Estimates, from a fitted model

Columns: ML-estimated band gap E_g [eV]; ML-estimated formation enthalpy [eV/atom]; ML-estimated bulk modulus [GPa]; ML-estimated volume per atom [Å³]
CsIn(NO3)4: 4.26 -0.69 18 15.01
Pb3V2AsSe11: 0.97 -0.44 30 26.0
Ba3Mg2As3: 1.01 -1.1 38 30.5
La0.96Gd0.04Sc3B4O12: 6.25 -3.4 150 11.00
Al0.97Mn0.03N: 5.20 -1.6 210 10.46
HfSe1.5Te0.5: 0.68 -1.4 36 26.2
NaYSiTe4: 1.50 -0.9 24 31.9
AlCu0.25Au0.75Se2: 2.01 -0.67 66 23.0
tetragonal Ge0.14Sn0.86O2 (P4_2/mnm): 3.81 -2.0 220 11.43
Ru0.68Ir0.32S2 (ruthenium iridium sulfide): 1.33 -0.63 190 14.89
NaGd3GaAg3Se8: 1.74 -1.3 52 24.0
Cs2AgBi0.62Sb0.38Br6: 2.15 -1.2 23 36.0
BaLaAgS3 (barium lanthanum silver sulfide): 2.67 -1.9 51 25.7
Se0.03S0.97: 2.61 -0.02 10 25.8
As4C3 (R-3m): 1.52 0.61 21 19.35
Ga2Mn3Si3O12 garnet: 4.62 -2.6 170 10.15
RbBaPS4: 3.94 -1.4 21 28.1
NaYb0.77Lu0.23Se2: 1.97 -1.8 46 24.7
BaZn2N2 (barium zinc nitride): 1.42 -0.46 90 15.41
Co0.98Rh0.02P3 (cobalt rhodium phosphide): 0.44 -0.46 160 14.29
Sr3GdFeO6 (strontium gadolinium iron oxide): 2.49 -3.0 120 14.53
Cs2SnI4.7Cl1.3: 1.57 -1.2 10 41.6
Cs2ZnZr3Te8 (cesium zinc zirconium telluride): 0.65 -1.1 23 35.2
K2Sb2PdSe6: 1.27 -0.61 21 29.1
Ca3AlP3 (calcium aluminum phosphide): 1.81 -1.2 57 23.2
AlCoO3 (aluminum cobalt oxide): 2.43 -2.4 240 8.56
CoSi4O2S4H4: 3.15 -0.8 19 17.02
CI3.92Cl0.08: 2.19 0.36 9 38.4
Hf2GeGaTe8Ag: 0.48 -0.59 35 28.9
YbAsO3.94Ni0.06: 4.07 -2.6 120 12.65
Gd3Se4Cl: 1.91 -2.2 66 24.7
CuInS1.82Se0.18: 1.39 -0.60 66 21.4